Surrogate-model predictions

| formula | theory | remark | interfacial work of separation [J m-2] |
|---|---|---|---|
| cubic Laves phase HfMo2 (110) on top of tetragonal CuInS2 (110) | ML-estimated r²SCAN+rVV10 | this method failed a lab check: work of separation | 3.23 |
| tetragonal PdHg (101) on top of tetragonal TiAl3 (112) | ML-estimated r²SCAN+rVV10 | - | 2.81 |
| orthorhombic NiSi (111) on top of hexagonal VB2 (10-12) | ML-estimated r²SCAN+rVV10 | - | 4.38 |
| AuCu3-type TmIn3 (100) on top of rhombohedral Ni3Se2 (10-11) | ML-estimated r²SCAN+rVV10 | - | 1.72 |
| hexagonal LiPd (0001) on top of cubic V3Sb (111) | ML-estimated r²SCAN+rVV10 | - | 3.52 |
| In (101)/MoN-terminated MoN (11−20) | ML-estimated r²SCAN+rVV10 | this method has passed no lab check, and failed one on pairs that react | 2.03 |
| monoclinic Ta2O5 (110) on top of orthorhombic PtF4 (010) | ML-estimated r²SCAN+rVV10 | - | 0.85 |
| tetragonal Y2BiO2 (001) on top of cubic CaF2 (111) | ML-estimated r²SCAN+rVV10 | this method failed a lab check: work of separation | 0.71 |